Estimated by a model fitted to DFT

## I4/mcm Mo5Si3(101) on C2/c Ta6S(001)
ML-predicted r2SCAN+rVV10 results
work of separation: 5.36 J/m²

## cubic PdGa(100)/monoclinic LiTa₃O₈(110) interface
ML-predicted r2SCAN+rVV10 results
remark: this method failed a lab check: work of separation
work of separation: 0.56 J/m²

## P213 CoSi(100) on P63/mmc Co(0001)
ML-predicted r2SCAN+rVV10 results
work of separation: 4.04 J/m²

## film of Ce(111) on SrHfO₃(001)
ML-predicted r2SCAN+rVV10 results
remark: this method failed a lab check: a work of adhesion's change between two substrates
work of separation: 1.75 J/m²

## tetragonal Mo₃B₂(110)/cubic LaNi₂(110) interface
ML-predicted r2SCAN+rVV10 results
work of separation: 4.01 J/m²

## cubic Cu(111)/cubic SrMg(110) interface
ML-predicted r2SCAN+rVV10 results
work of separation: 2.13 J/m²

## cubic Si(111)/cubic OsSi(100) interface
ML-predicted r2SCAN+rVV10 results
work of separation: 3.59 J/m²

## tetragonal CrO₂(101)/tetragonal SrAu₂O₄(110) interface
ML-predicted r2SCAN+rVV10 results
remark: this method failed a lab check: work of separation
work of separation: 2.82 J/m²

## hexagonal SrIn₂P₂(0001)/trigonal CaSb₂O₆(10-11) interface
ML-predicted r2SCAN+rVV10 results
work of separation: 1.69 J/m²

## film of Sn(100) on Al-terminated Ti₃AlC₂(0001)
ML-predicted r2SCAN+rVV10 results
remark: this method has passed no lab check, and failed one on pairs that react
work of separation: 1.53 J/m²

## cubic MgS(100)/orthorhombic Si₂CN₄(100) interface
ML-predicted r2SCAN+rVV10 results
work of separation: 0.69 J/m²

## hexagonal HfB₂(10-11)/orthorhombic NiB(010) interface
ML-predicted r2SCAN+rVV10 results
work of separation: 3.55 J/m²

## cubic HfMo₂(110)/cubic Nb(110) interface
ML-predicted r2SCAN+rVV10 results
work of separation: 4.48 J/m²

## cubic Pd(110)/orthorhombic Ca₃GeO(121) interface
ML-predicted r2SCAN+rVV10 results
remark: this method failed a lab check: work of separation
work of separation: 2.9 J/m²

## hexagonal Sc₅Si₃(0001)/rhombohedral NaYS₂(0001) interface
ML-predicted r2SCAN+rVV10 results
remark: this method failed a lab check: work of separation
work of separation: 1.21 J/m²

## monoclinic Ta₂Se₃(10-1)/cubic TbN(100) interface
ML-predicted r2SCAN+rVV10 results
remark: this method failed a lab check: work of separation
work of separation: 0.71 J/m²

## rhombohedral Pd₂₀Te₇(01-12)/rhombohedral Ba₃As₂O₈(01-12) interface
ML-predicted r2SCAN+rVV10 results
remark: this method failed a lab check: work of separation
work of separation: 0.77 J/m²

## P-6m2 MoC(11-20) on I-42d CuBSe2(103)
ML-predicted r2SCAN+rVV10 results
remark: this method failed a lab check: work of separation
work of separation: 2.13 J/m²

## cubic Nb₃Sn(111)/trigonal SrMg₂N₂(0001) interface
ML-predicted r2SCAN+rVV10 results
remark: this method failed a lab check: work of separation
work of separation: 2.67 J/m²

## Fm-3m Cu(111) on I4/mcm Ta2Si(112)
ML-predicted r2SCAN+rVV10 results
work of separation: 3.68 J/m²

## orthorhombic ZrGe(010)/cubic LaRu₂(100) interface
ML-predicted r2SCAN+rVV10 results
work of separation: 3 J/m²

## W(111) [Pm-3n]/hexagonal AlTi₄N₃(0001) interface
ML-predicted r2SCAN+rVV10 results
work of separation: 5.2 J/m²

## P63/mmc Ta3AlC2(0001) on Pm-3m BaMoO3(110)
ML-predicted r2SCAN+rVV10 results
work of separation: 2.68 J/m²

## orthorhombic PtO₂(100)/cubic LuNiSb(110) interface
ML-predicted r2SCAN+rVV10 results
work of separation: 4.14 J/m²